* germanium (110)/yttrium dicarbide interface: ML-DFT (r2SCAN) areal energy density of the interface -0.06 J m-2
* c-BN (001)/Hf₅Sn₃ interface: ML-DFT (r2SCAN) areal energy density of the interface 2.83 J m-2
* aluminum nitride (101̄0)/LaRu₂ interface: ML-DFT (r2SCAN) areal energy density of the interface 1.38 J m-2
* aluminum arsenide (001)/Nb₂Se₃ interface: ML-DFT (r2SCAN) areal energy density of the interface 0.87 J m-2
* cadmium sulfide (0001)/VNi₂Ga interface: ML-DFT (r2SCAN) areal energy density of the interface 0.29 J m-2
* zinc oxide (0001̄)/YAu interface: ML-DFT (r2SCAN) areal energy density of the interface -4.16 J m-2
* gallium nitride (101̄0)/ErAu interface: ML-DFT (r2SCAN) areal energy density of the interface -0.27 J m-2
* zinc oxide (101̄0)/MgLa interface: ML-DFT (r2SCAN) areal energy density of the interface -6.41 J m-2
* H-terminated diamond (111)/PtCoO₂ interface: ML-DFT (r2SCAN) areal energy density of the interface -1.07 J m-2
* zinc selenide (110)/Pt₂Ga₃ interface: ML-DFT (r2SCAN) areal energy density of the interface 0.95 J m-2
* Zr5Si3 on BP(001): ML-DFT (r2SCAN) areal energy density of the interface 0.95 J m-2
* Ru on ZnSe(110): ML-DFT (r2SCAN) areal energy density of the interface 1.88 J m-2
* aluminum nitride (0001̄)/LaOs₂ interface: ML-DFT (r2SCAN) areal energy density of the interface 1.42 J m-2
* WN on InGaAs2(001): ML-DFT (r2SCAN) areal energy density of the interface -0.84 J m-2
* silicon (110)/CoIn₂ interface: ML-DFT (r2SCAN) areal energy density of the interface 0.57 J m-2
* YNi on BP(110): ML-DFT (r2SCAN) areal energy density of the interface -0.32 J m-2
* germanium (111)/copper interface: ML-DFT (r2SCAN) areal energy density of the interface 0.91 J m-2
* Ti2AlN on β-Ga2O3(100): ML-DFT (r2SCAN) areal energy density of the interface -3.55 J m-2
* gallium nitride (0001)/nickel monophosphide interface: ML-DFT (r2SCAN) areal energy density of the interface 1.48 J m-2
* gallium phosphide (110)/Ni₃Sn₄ interface: ML-DFT (r2SCAN) areal energy density of the interface 0.94 J m-2
* LaSi on H-terminated diamond(001): ML-DFT (r2SCAN) areal energy density of the interface 1.13 J m-2
* PdCu on Si(001), with segregated As: ML-DFT (r2SCAN) areal energy density of the interface -0.74 J m-2
* germanium (111)/MgGa₂ interface: ML-DFT (r2SCAN) areal energy density of the interface 0.47 J m-2
* O-terminated diamond (001)/YGe interface: ML-DFT (r2SCAN) areal energy density of the interface -5.22 J m-2